Properties predicted by machine learning for materials that may not exist (not simulated directly).

According to ML-r2SCAN+rVV10 with HSE06 band edges, a K-on-Te antisite (K_{Te}) in antifluorite K2Te (remark: further charges may be stable) has a transition level ε(0/+1) measured from the VBM of 2.38 eV.
At the ML-r2SCAN+rVV10 level, MgLa2SnN4 in I-42m shows a directionally averaged lattice thermal conductivity κl at 300 K for a monoisotopic composition (Peierls–Boltzmann equation, r2SCAN) of 6.5 W/(m K).
At the ML-r2SCAN+rVV10 with HSE06 band edges level, a native O interstitial (O_{i}) in ordered Hg0.5Zn0.5O in No. 167 (in the growth that favours it most) (remark: further charges may be stable) shows a defect formation enthalpy with the Fermi energy at midgap of 2.32 eV.
At the ML-r2SCAN+rVV10 with HSE06 band edges level, V(110) on Cu2O(111) (cuprite structure) shows a barrier height ΦBn of 0.87 eV.
According to ML-r2SCAN meta-GGA, the (101) surface of TiIn in P4/mmm has an electron work function of 4.30 eV.
According to ML-r2SCAN meta-GGA, the Y_Sn + Sn_Y antisite pair in SnAgYCa in No. 216 (charge: 0) has an E_f (close antisite pair) of 2.14 eV.
According to ML-HSE06 hybrid DFT, AuRhSe in No. 63 has an estimated energy band gap of 0.00 eV.
According to ML-HSE06 hybrid DFT, the (100) Sn2Mg2SbP3 surface in No. 5 (from the bulk band edges) has an ionisation energy of 5.58 eV.
At the ML-r2SCAN+rVV10 level, Bi2MgO4 in No. 88 shows a bulk elastic modulus of 56 GPa.
At the ML-r2SCAN with HSE06's shift level, amorphous Sb0.39Se0.37In0.24 (remark: a learned potential made the glass; this method failed a lab check) shows an estimated Tauc gap of 0.37 eV.
At the ML-r2SCAN+rVV10 level, amorphous Al63Si37 oxynitride with 17% N (remark: a learned potential made the glass) shows a per-atom formation energy of -2.74 eV per atom.
At the ML-r2SCAN+rVV10 level, the (20-21) surface of Ba2PdCuBi2 in P-6m2 shows an electron work function of 3.40 eV.
According to ML-r2SCAN+rVV10, In3Cd5Ta3Mg2Cl26 in No. 163 has a formation energy per atom of -1.50 eV per atom.
According to ML-r2SCAN+rVV10, the Mo_Te + Te_Mo antisite pair in Sb2MoTe3O12 in No. 14 (charge: 0) has an E_f (close antisite pair) of 1.23 eV.
According to ML-r2SCAN meta-GGA, B3Gd5O12 in No. 24 has a shear modulus μ of 69 GPa.
At the ML-HSE06 hybrid DFT level, amorphous lanthanum silicon oxynitride (Si/(La+Si) = 0.49, N/(N+O) = 0.2) (remark: a learned potential made the glass) shows an estimated bandgap with tail states of 4.46 eV.
According to ML-r2SCAN meta-GGA, Fe11YB in No. 60 has a formation energy per atom of -0.02 eV per atom.
According to ML-r2SCAN meta-GGA, the (241) Ni10Sr2H surface in No. 65 has a surface energy per unit area of 1.48 J/m2.
According to ML-r2SCAN with HSE06 band edges, NbNi3 on Ge(001) (remark: this method failed a lab check) has a barrier height ΦBn of 0.54 eV.
According to ML-r2SCAN meta-GGA, Ga4CaSrO8 in No. 4 (remark: without LO-TO splitting) has a maximum zone-center phonon frequency (no LO-TO splitting) of 793 cm⁻¹.
According to ML-r2SCAN+rVV10, amorphous Hf71Ti19N10 oxide (remark: a learned potential made the glass) has a modulus of elasticity of 141 GPa.
At the ML-r2SCAN+rVV10 level, the (101) RuAsTe2 surface in No. 123 shows a surface energy per unit area of 0.47 J/m2.
At the ML-r2SCAN meta-GGA level, the (001) Al4Ti6Gd2Ca4B surface in No. 139 shows an electron work function of 2.71 eV.
At the ML-r2SCAN meta-GGA level, Mg2SeO5 in C2/c shows a directionally averaged lattice thermal conductivity κl at 300 K for a monoisotopic composition (Peierls–Boltzmann equation, r2SCAN) of 10.5 W/(m K).
According to ML-r2SCAN meta-GGA, amorphous Co60B28Al12 (remark: a learned potential made the glass) has a per-atom formation energy of -0.08 eV per atom.
At the ML-r2SCAN+rVV10 level, amorphous Sn0.62W0.27Sc0.11O2.21 (remark: a learned potential made the glass) shows a per-atom formation energy of -2.07 eV per atom.
According to ML-r2SCAN with HSE06 band edges, an Al-on-B antisite (Al_{B}) in AlFe2BS4 in No. 82 (in the growth that favours it most) (remark: further charges may be stable) has a defect formation enthalpy with the Fermi energy at midgap of 0.33 eV.
At the ML-r2SCAN meta-GGA level, ZrBaF6 in No. 225 shows an effective hole mass of 10.5 m0.
At the ML-r2SCAN meta-GGA level, the (11-1) surface of TaCrP4 in Cm shows an electron work function of 5.07 eV.
According to ML-r2SCAN+rVV10, Rb2YNpTe4 in P2/m has a shear modulus μ of 18.7 GPa.
According to ML-r2SCAN meta-GGA, BaTa8O14 in Pbam (at 300 K) has a κL (isotopically pure) of 9.1 W/(m K).
According to ML-r2SCAN+rVV10, BaGeSe3 in No. 64 (at 300 K) has a κL (isotopically pure) of 0.65 W/(m K).